Estimates for ideal, clean interfaces

CsAu (110) on AlInAs₂ (001) [zincblende (100)] by ML-estimated r2SCAN+rVV10 => work per unit area to separate the interface into two free surfaces 0.7 J/m2
TiRu (110) on YMg (111) by ML-estimated r2SCAN+rVV10 => work per unit area to separate the interface into two free surfaces 2.7 J/m2
Mo₃Ga (100) on ferroelectric orthorhombic HfO₂ (100) by ML-estimated r2SCAN+rVV10 (remark: this method failed a lab check: work of separation) => work per unit area to separate the interface into two free surfaces 2.1 J/m2
ScTaO₄ (010) on AlF₃ (011̄2) by ML-estimated r2SCAN+rVV10 => work per unit area to separate the interface into two free surfaces 0.9 J/m2
Cmcm CrB(111) on P-3m1 SrZn2P2(10-11) by ML-estimated r2SCAN+rVV10 (remark: this method failed a lab check: work of separation) => work per unit area to separate the interface into two free surfaces 1.7 J/m2
MoGe₂ (001) on MoSi₂ (101) by ML-estimated r2SCAN+rVV10 => work per unit area to separate the interface into two free surfaces 3.3 J/m2
LiZn (111) on TaIrTe₄ (001) by ML-estimated r2SCAN+rVV10 => work per unit area to separate the interface into two free surfaces 0.8 J/m2
NiSb (0001) on Cu₂GeSe₃ (010) by ML-estimated r2SCAN+rVV10 (remark: this method failed a lab check: work of separation) => work per unit area to separate the interface into two free surfaces 2.1 J/m2
ZrRu (110) on LiGa (111) by ML-estimated r2SCAN+rVV10 => work per unit area to separate the interface into two free surfaces 2.1 J/m2
Nb₂Se₃ (101̄) on ZrSiS (001) by ML-estimated r2SCAN+rVV10 => work per unit area to separate the interface into two free surfaces 0.3 J/m2
C2/m CuAl(10-1) on Pm-3m TaIr3(100) by ML-estimated r2SCAN+rVV10 => work per unit area to separate the interface into two free surfaces 5.3 J/m2
I4/mmm MoSi2(110) on Im-3m W(110) by ML-estimated r2SCAN+rVV10 => work per unit area to separate the interface into two free surfaces 5.1 J/m2
PdGa (100) on SiC₂N₄ (100) by ML-estimated r2SCAN+rVV10 (remark: this method failed a lab check: work of separation) => work per unit area to separate the interface into two free surfaces 0.8 J/m2
Ti₂GaC (101̄0) on Na₂PtO₂ (001) by ML-estimated r2SCAN+rVV10 (remark: this method failed a lab check: work of separation) => work per unit area to separate the interface into two free surfaces 1.9 J/m2
Ba₂PbO₄ (112) on BaMg₂Bi₂ (101̄1) by ML-estimated r2SCAN+rVV10 => work per unit area to separate the interface into two free surfaces 1.3 J/m2
CoAl (110) on rhombohedral CuAlO₂ (011̄2) by ML-estimated r2SCAN+rVV10 (remark: this method failed a lab check: work of separation) => work per unit area to separate the interface into two free surfaces 1.3 J/m2